Machine-learning estimates for real and hypothetical materials (not first-principles results).

[ML-r²SCAN] Y3Nb on amorphous HfO2 (remark: a learned potential made the glass; this method failed a lab check): Φm,eff = 3.29 eV
[ML-r²SCAN] a-SiO₂/AlHf interface (remark: a learned potential made the glass; this method failed a lab check): Φm,eff = 3.92 eV
[ML-r²SCAN] a-HfO₂/largely disordered CuHf interface (remark: a learned potential made the glass; this method failed a lab check): Φm,eff = 3.59 eV
[ML-r²SCAN] crystalline MoTaN2 on amorphous ZrO2 with 7 O/nm² between them (remark: a learned potential made the glass; this method failed a lab check): Φm,eff = 4.99 eV
[ML-r²SCAN] a-ZrO₂/crystalline NiW interface, with 4.5 interfacial O atoms per nm² (remark: a learned potential made the glass; this method failed a lab check): Φm,eff = 4.38 eV
[ML-r²SCAN] largely disordered Sc on amorphous ZrO2 (remark: a learned potential made the glass; this method failed a lab check): Φm,eff = 3.51 eV
[ML-r²SCAN] IrRh on amorphous SiO2 (remark: a learned potential made the glass; this method failed a lab check): Φm,eff = 4.72 eV
[ML-r²SCAN] a-HfO₂/V₃Tc interface (remark: a learned potential made the glass; this method failed a lab check): Φm,eff = 3.84 eV
[ML-r²SCAN] a-Al₂O₃/IrSi interface, with 7 interfacial O atoms per nm² (remark: a learned potential made the glass; this method failed a lab check): Φm,eff = 5.05 eV
[ML-r²SCAN] a-Al₂O₃/crystalline HfNbN₂ interface, with 2 interfacial O atoms per nm² (remark: a learned potential made the glass; this method failed a lab check): Φm,eff = 4.12 eV
[ML-r²SCAN] a-Al₂O₃/crystalline Ta₃WN₄ interface, with 7 interfacial O atoms per nm² (remark: a learned potential made the glass; this method failed a lab check): Φm,eff = 5.71 eV
[ML-r²SCAN] a-SiO₂/W₃Lu interface (remark: a learned potential made the glass; this method failed a lab check): Φm,eff = 3.56 eV